Surrogate-model predictions

- Fm-3m holmium monosulfide (100)/I4/m Zr5Te4(110): ML-predicted r²SCAN+rVV10 work of separation (WoS) 1.05 J/m²
- Cmcm La3TaO7(110) on P-6m2 GaSe(0001): ML-predicted r²SCAN+rVV10 work of separation (WoS) 0.31 J/m²
- Pm-3m ScPt(110)/P63/mmc thallium(10-10): ML-predicted r²SCAN+rVV10 work of separation (WoS) 1.41 J/m²
- Fm-3m holmium monotelluride (100)/Fdd2 Sr3P4(100): ML-predicted r²SCAN+rVV10 (remark: this method failed a lab check: work of separation) work of separation (WoS) 1 J/m²
- R-3m calcium cyanamide (01-12)/Fd-3m lanthanum zirconate (110): ML-predicted r²SCAN+rVV10 work of separation (WoS) 0.85 J/m²
- Fm-3m indium monotelluride (100)/P63/mmc titanium aluminum carbide 312 (0001): ML-predicted r²SCAN+rVV10 work of separation (WoS) 2.91 J/m²
- Fd-3m Pd13Te3(100)/Pm-3m scandium trialuminide (100): ML-predicted r²SCAN+rVV10 work of separation (WoS) 4.27 J/m²
- P42/n Nb3Si(100)/P4/mmm titanium aluminide (101): ML-predicted r²SCAN+rVV10 work of separation (WoS) 3.59 J/m²
- P63/mcm Ti5Si3(10-11) on Pm-3m PrHg(110): ML-predicted r²SCAN+rVV10 work of separation (WoS) 2.31 J/m²
- R-3m PtCoO2(0001)/Fm-3m barium oxide (100): ML-predicted r²SCAN+rVV10 (remark: this method failed a lab check: work of separation) work of separation (WoS) 1.76 J/m²
- P63/mmc SrIn2P2(0001) on Fmmm Cs2P3(111): ML-predicted r²SCAN+rVV10 work of separation (WoS) 0.58 J/m²
- Pnna bismuth tantalate (010)/Immm Sr2PdO3(001): ML-predicted r²SCAN+rVV10 work of separation (WoS) 0.47 J/m²
- molybdenum(110) on a Ti-terminated titanium silicon carbide (0001) (312 MAX structure) substrate: ML-predicted r²SCAN+rVV10 (remark: this method has passed no lab check, and failed one on pairs that react) interfacial cleavage energy 4.9 J/m²
- P42/mnm manganese(II) fluoride (110)/Fm-3m strontium telluride (100): ML-predicted r²SCAN+rVV10 work of separation (WoS) 0.64 J/m²
- I4/mmm In(001) on Pbca ZnAs(100): ML-predicted r²SCAN+rVV10 (remark: this method failed a lab check: work of separation) work of separation (WoS) 0.83 J/m²
- I4/mmm SrGa4(112) on Im-3m Cr(110): ML-predicted r²SCAN+rVV10 work of separation (WoS) 2.5 J/m²
- Pm-3m YbIn(110)/Pmn21 tungsten ditelluride (001): ML-predicted r²SCAN+rVV10 work of separation (WoS) 1.05 J/m²
- I4/mmm K2MgH4(001) on P63/mmc BaAgP(10-10): ML-predicted r²SCAN+rVV10 work of separation (WoS) 0.51 J/m²
- Im-3m molybdenum(111)/I41/a SrAu2O4(110): ML-predicted r²SCAN+rVV10 (remark: this method failed a lab check: work of separation) work of separation (WoS) 4.64 J/m²
- P-62m Pd2Ge(11-21)/P63/mmc lithium niobite (0001): ML-predicted r²SCAN+rVV10 (remark: this method failed a lab check: work of separation) work of separation (WoS) 1.15 J/m²
- P4bm Ba2TiSi2O8(100)/R-3m RbTmO2(10-11): ML-predicted r²SCAN+rVV10 work of separation (WoS) 0.76 J/m²
- C2/m TaAs2(20-1) on P41212 Ti5Si4(001): ML-predicted r²SCAN+rVV10 work of separation (WoS) 2.66 J/m²
- Fd-3m YPt2(110)/Fd-3m ZrMo2(110): ML-predicted r²SCAN+rVV10 work of separation (WoS) 4.65 J/m²
- P4/mbm Nb3Si2(100)/Im-3m sodium(110): ML-predicted r²SCAN+rVV10 work of separation (WoS) 1.23 J/m²